Machine-learning estimates, not calculations

ML-predicted r2SCAN+rVV10 predicts that Au(110)/hexagonal MoTe2(0001) (remark: this method failed a lab check: work of separation) has a work of separation of 0.91 J/m².
ML-predicted r2SCAN+rVV10 predicts that InVO4(010)/Sr2Ta2O7(010) has a work of separation of 0.71 J/m².
ML-predicted r2SCAN+rVV10 predicts that Cr2AlC(10-10)/Ti2GaC(0001) has a work of separation of 3.25 J/m².
ML-predicted r2SCAN+rVV10 gives CuAu(001)/SrAg5(0001) a work of separation of 2.61 J/m².